Estimates for ideal, clean interfaces

formula & theory & remark & work of separation [J/m2] \\
\hline
HgCdTe2(112) [P-4m2] [zincblende (110)] covered by titanium diantimonide (101) [I4/mcm] & estimated r2SCAN+rVV10 & this method failed a lab check: work of separation & 0.81 \\
niobium carbide (100) [Fm-3m] covered by Gd2BiO2(001) [I4/mmm] & estimated r2SCAN+rVV10 & - & 2.18 \\
YNiSb(110) [F-43m] covered by calcium cyanamide (01-12) [R-3m] & estimated r2SCAN+rVV10 & - & 1.05 \\
Pm-3m ZrIr3(100) on Pa-3 PdAs2(100) & estimated r2SCAN+rVV10 & - & 3.27 \\
ZrCoBi(110) [F-43m] covered by Ca4As2O(001) [I4/mmm] & estimated r2SCAN+rVV10 & - & 1.06 \\
trinickel silicide (100) [Pm-3m] covered by ScPd3(100) [Pm-3m] & estimated r2SCAN+rVV10 & - & 4.22 \\
Sb2AsS2(20-1) [C2/m] covered by holmium monosulfide (100) [Fm-3m] & estimated r2SCAN+rVV10 & this method failed a lab check: work of separation & 1.07 \\
I-43m Li3NbO4(110) on Pm-3m BaSnO3(110) & estimated r2SCAN+rVV10 & - & 0.99 \\
CaPtO3(011) [Cmcm] covered by HfRu(100) [Pm-3m] & estimated r2SCAN+rVV10 & this method failed a lab check: work of separation & 6.36 \\
strontium sulfide (100) [Fm-3m] covered by manganese(II) fluoride (110) [P42/mnm] & estimated r2SCAN+rVV10 & - & 0.71 \\
platinum(100) [Fm-3m] covered by yttrium tetraboride (100) [P4/mbm] & estimated r2SCAN+rVV10 & - & 3.97 \\
chromium sulfide bromide (001) [Pmmn] covered by ruthenium(10-11) [P63/mmc] & estimated r2SCAN+rVV10 & this method failed a lab check: work of separation & 0.62 \\
Pm-3m TiTc(110) on P63/mmc Ru(10-11) & estimated r2SCAN+rVV10 & - & 5.68 \\
gallium(II) sulfide (0001) [P63/mmc] covered by sodium bismuthate (0001) [R-3] & estimated r2SCAN+rVV10 & - & 0.23 \\
tungsten carbide (10-10) [P-6m2] covered by palladium(100) [Fm-3m] & estimated r2SCAN+rVV10 & - & 4.24 \\
gallium fluoride (01-12) [R-3c] covered by hafnium oxide (110) [Pca21] & estimated r2SCAN+rVV10 & - & 1.22 \\
F-43m BP(110) on P31c Si3N4(10-10) & estimated r2SCAN+rVV10 & - & 3.18 \\
AuZn(111) [Pm-3m] covered by Mo3Ga(111) [Pm-3n] & estimated r2SCAN+rVV10 & - & 3.39 \\
gallium arsenide (111)A [F-43m] covered by Hf5Al3N(0001) [P63/mcm] & estimated r2SCAN+rVV10 & this method failed a lab check: work of separation & 2.93 \\
niobium nitride (10-10) [P-6m2] covered by chromium monoboride (111) [Cmcm] & estimated r2SCAN+rVV10 & - & 2.72 \\
zirconium(10-10) [P63/mmc] covered by tungsten disilicide (001) [I4/mmm] & estimated r2SCAN+rVV10 & - & 4.48 \\
cesium(100) [Im-3m] covered by SRO(010) [Pnma] & estimated r2SCAN+rVV10 & - & 1.7 \\
Pnma Pt2Ge3(001) on P-3m1 Pr2O2Se(0001) & estimated r2SCAN+rVV10 & this method failed a lab check: work of separation & 1.05 \\
Sr4As2O(101) [I4/mmm] covered by iridium(100) [Fm-3m] & estimated r2SCAN+rVV10 & this method failed a lab check: work of separation & 2.46 \\
xenon(110) [Fm-3m] covered by tellurium(10-10) [P3121] & estimated r2SCAN+rVV10 & - & 0.17 \\
Cmcm CaTi2O4(001) on I4/mcm Ta2Si(101) & estimated r2SCAN+rVV10 & - & 2.5 \\
Sc(0001) on TaN(10−11) (ε-TaN structure) & estimated r2SCAN+rVV10 & this method has passed no lab check, and failed one on pairs that react & 4.05 \\
lead selenide (100) [Fm-3m] covered by TmTl(100) [Pm-3m] & estimated r2SCAN+rVV10 & this method failed a lab check: work of separation & 1.87 \\
F-43m AlSb(111)A on R-3c Fe2O3(0001) & estimated r2SCAN+rVV10 & - & 2.16 \\
vanadium(110) on a tantalum disilicide (0001) substrate & estimated r2SCAN+rVV10 & this method has passed no lab check, and failed one on pairs that react & 5.54 \\
CaZn2As2(0001) [P-3m1] covered by palladium monosilicide (101) [Pnma] & estimated r2SCAN+rVV10 & this method failed a lab check: work of separation & 1.37 \\
Pm-3m TbMg(111) on C2/m NbTe2(20-1) & estimated r2SCAN+rVV10 & - & 1.94 \\